These calculated values have been blurred a little, so none is exact

compound & symmetry & system & functional & remark & result \\
\hline
alpha-Al2O3 & R-3c & La on Al's site next to Y on Al's site & approximate DFT-HSE06 & some electrons of La_Al–Y_Al(-2) may be the host's own & binding energy (positive if they attract) (Fermi level at the conduction band's bottom) 0.42 eV \\
zinc-blende SiGe & No. 216 & boron–vacancy defect pair (BGe–VSi), chemically ordered alloy & approximate DFT-HSE06 & - & binding energy (positive if they attract) (Fermi level at the valence band's top) 0.67 eV \\
tetragonal SrTiO3 & I4/mcm & Mg on Ti's site next to Mg on Ti's site & approximate DFT-HSE06 & sensitive to the host's soft mode; the perfect host can distort, which the reference lacks & binding energy (positive if they attract) (Mg_Ti(-2) + Mg_Ti(-2) → Mg_Ti–Mg_Ti(-4)) -0.67 eV \\
4H-SiC & - & chlorine–vacancy defect pair (ClC–VSi) & approximate DFT-HSE06 & v_Si can rearrange into a lower defect & binding energy (positive if they attract) (Cl_C(+2) + v_Si(-1) → Cl_C–v_Si(+1)) 5.59 eV \\
ZnTe (zinc telluride) & - & vacancy-assisted diffusion of substitutional selenium on tellurium sites, 2+ charge state & approximate DFT-HSE06 & - & migration barrier (in all three dimensions) 1.78 eV \\
polar orthorhombic HfO2 & No. 29 & zirconium–vacancy defect pair (ZrHf–VHf) & approximate DFT-HSE06 & the host may rearrange around Zr_Hf–v_Hf(-1); Zr_Hf–v_Hf can rearrange into a lower defect & transition level above valence band (-1/-2) 2.2 eV \\
alpha-quartz SiO2 & No. 154 & hafnium–sulfur defect pair (HfSi–SO) & approximate DFT-HSE06 & Hf_Si–S_O(+3) may not be converged; S_O(+2) may not be converged; the host may rearrange around S_O(+2) & binding energy (positive if they attract) (Hf_Si(0) + S_O(+2) + h⁺ → Hf_Si–S_O(+3)) 2.46 eV \\
2H-WS2 & - & molybdenum–nitrogen defect pair (MoW–NS) & approximate DFT-HSE06 & - & transition level above valence band (0/-1) 0.02 eV \\